Surrogate-model predictions

Crystal & Functional & Remark & Work of separation [J m-2] \\
\hline
ZnGa$_2$O$_4$(001)/Re(0001) interface & ML-estimated r²SCAN+rVV10 & this method failed a lab check: a work of adhesion's change between two substrates & 1.4 \\
P6/mmm NbAu2(11-20) on Pm-3m SrTl(110) & ML-estimated r²SCAN+rVV10 & - & 2.41 \\
CaCd$_2$As$_2$(10$\bar{1}$1) (P$\bar{3}$m1) covered by RbNdO$_2$(10$\bar{1}$4) (R$\bar{3}$m) & ML-estimated r²SCAN+rVV10 & - & 0.59 \\
Pm-3m TbZn(111) on P6/mmm LaCu2(0001) & ML-estimated r²SCAN+rVV10 & - & 2.66 \\
SiO$_2$(101) (I$\bar{4}$2d) covered by SrSn(010) (Cmcm) & ML-estimated r²SCAN+rVV10 & this method failed a lab check: work of separation & 1.94 \\
Ru$_7$B$_3$(10$\bar{1}$0) (P6$_3$mc) covered by TiGa$_3$(101) (I4/mmm) & ML-estimated r²SCAN+rVV10 & - & 4.21 \\
Nb$_2$B$_3$(010) (Cmcm) covered by Ti$_2$AlC(0001) (P6$_3$/mmc) & ML-estimated r²SCAN+rVV10 & - & 3.93 \\
P6/mmm LaZn5(10-10) on F-43m ZnSe(100) & ML-estimated r²SCAN+rVV10 & this method failed a lab check: work of separation & 1.62 \\
HfO$_2$(111) (Fm$\bar{3}$m) covered by IrGe$_4$(0001) (P3$_1$21) & ML-estimated r²SCAN+rVV10 & this method failed a lab check: work of separation & 0.93 \\
IrP$_3$(110) (Im$\bar{3}$) covered by TiAl(001) (P4/mmm) & ML-estimated r²SCAN+rVV10 & this method failed a lab check: work of separation & 4.09 \\
ZnAl$_2$O$_4$(111) (Fd$\bar{3}$m) covered by BaAg$_5$(0001) (P6/mmm) & ML-estimated r²SCAN+rVV10 & this method failed a lab check: work of separation & 2.47 \\
Pm-3m ZrIr3(100) on I4/mmm Ba2ZrS4(001) & ML-estimated r²SCAN+rVV10 & this method failed a lab check: work of separation & 1.87 \\